Surrogate-model predictions

Si2N2O (space group Cmc21), In migration by the interstitial mechanism, orthorhombic, charge +3
functional: surrogate r2SCAN
migration enthalpy: 0.96 eV

La2O3, Te_i(+2), hexagonal
functional: ML-r2SCAN
migration barrier: 1.13 eV

SiC, Ru_int carrying total charge +1, 4H
functional: estimated r2SCAN
migration energy: 2.29 eV

zinc-blende BAs, Zr substituting B and migrating via a B vacancy in charge state -1
functional: surrogate HSE06
rate-limiting migration barrier: 3.72 eV

C (space group Fd-3m), O on interstitial sites [0], diamond-cubic
functional: ML-r2SCAN
migration barrier: 3.34 eV

HfO2 (space group P21/c), vacancy-mediated beryllium diffusion, monoclinic, on Hf's site, paired with a vacancy of Hf, charge -6
functional: ML-r2SCAN
migration energy: 1.85 eV

In2O3, W on interstitial sites, q = +1, bixbyite
functional: ML-estimated r2SCAN
migration energy: 1.83 eV

Si (space group Fd-3m), cadmium migration by the interstitial mechanism, diamond-cubic, charge +2
functional: ML-estimated r2SCAN
migration enthalpy: 0.57 eV

Al2O3 (space group R-3c), mobile interstitial Ta in the 0 charge state, corundum
functional: surrogate r2SCAN
activation energy for migration: 2.19 eV

Nb, Cr_Nb with a neighbouring V_Nb, bcc
functional: ML-predicted r2SCAN
hopping barrier for long-range diffusion: 1.05 eV

SnO2, Y_Sn with a neighbouring V_Sn in the -5 charge state, rutile
functional: ML-HSE06
migration barrier: 2.78 eV

InGaAs2 (space group P-4m2), Ru migration by the interstitial mechanism, ordered zinc-blende, charge +2
functional: ML-estimated HSE06
migration barrier: 0.96 eV

tetragonal ZrO2, O-site Cl with an adjacent O vacancy in charge state +3
functional: estimated r2SCAN
activation energy for migration: 1.44 eV

Ge, vacancy-assisted C on Ge sites (with V_Ge) in the +2 charge state, diamond-cubic
functional: ML-predicted r2SCAN
migration barrier: 2.08 eV

Hf0.5Zr0.5O2 in hafnia's polar orthorhombic form, with Hf and Zr in alternate (001) planes, Y_int [+1]
functional: ML-predicted HSE06
migration barrier: 1.92 eV

ZnSe (space group F-43m), migration of interstitial W, zinc-blende, charge +6
functional: ML-estimated r2SCAN
diffusion barrier: 1.92 eV

ZrN (space group Fm-3m), platinum migration by the vacancy mechanism, rock-salt, on N's site, paired with a vacancy of N
functional: estimated r2SCAN
energy barrier for diffusion (excluding formation): 4.17 eV

MgO (space group Fm-3m), copper migration by the interstitial mechanism, rock-salt, charge +2
functional: ML-estimated r2SCAN
long-range migration barrier: 0.63 eV

BeO (space group P63mc), Br_int^+1, wurtzite
functional: surrogate r2SCAN
migration barrier: 1.68 eV

ZnS (space group F-43m), vanadium migration by the interstitial mechanism, zinc-blende, charge +1
functional: surrogate r²SCAN
migration barrier: 1.05 eV

GeO2 (space group P42/mnm), Pd_i in charge state +2, rutile
functional: ML-r2SCAN
diffusion barrier: 1.03 eV

LiTaO3 (space group R3c), Sn_i^0, rhombohedral
functional: estimated r2SCAN
migration energy: 1.01 eV

SrTiO3 (space group I4/mcm), Sc on interstitial sites [+3], tetragonal
functional: estimated HSE06
activation energy for migration: 1.48 eV

Ga2O3 (space group C2/m), H on interstitial sites, q = -1, β-phase
functional: surrogate r2SCAN
migration energy: 0.95 eV